This document contains no calculations or measurements, only machine-learned estimates of what each named method would give. Some random noise has been added.

For the complex formed by interstitial Ta and a F dopant on a P site in zinc-blende indium phosphide, the pairing energy (neutral defects, positive if bound) at the surrogate HSE06 level of theory is 2.2 eV.
Within surrogate HSE06, the binding energy (> 0 is attractive) for neutral defects for Bi on Si's site next to interstitial B in zinc-blende SiGe (F-43m, an ordered alloy) comes to 0.3 eV.
For the E_bind (neutral pair from neutral constituents, > 0 is attractive) of C on Se's site next to interstitial B in zinc-blende ZnSe (F-43m), surrogate HSE06 yields 5.0 eV.
At the surrogate r2SCAN level, the segregation energy (final minus initial energy as the dopant leaves the semiconductor interior for the best interface site) for one F atom in an interstitial position at the HfMo2/SiGe(001) interface (remark: an idealized interface) is -1.3 eV.
For the Pd_Ge–B_i pair in germanium, the surrogate HSE06 binding energy (energy released on pairing) for neutral pair from neutral constituents is 2.85 eV.
With the surrogate r2SCAN functional, the dopant segregation energy (positive if the dopant prefers the semiconductor interior to every interface site) for one Ti atom in an interstitial position at the plane of contact between Sc0.6La0.4O1.5 and Si(001) (remark: an idealized interface; a learned potential made the glass) works out to -1.7 eV.
Note that the surrogate HSE06 pairing energy (neutral defects, positive = bound) for In_Ge-Al_i in diamond-cubic Ge (Fd-3m) is about 1.5 eV.
Here the work of separation (relaxed, with the impurity staying on whichever surface gives the lower energy) for the Pt(111)/InTaO4(-111) (wolframite type) interface with P at a dose of 1.1e15 cm^-2 (remark: this method failed a lab check: a work of adhesion's change between two substrates) is given by surrogate r2SCAN+rVV10 as 0.6 J/m2.
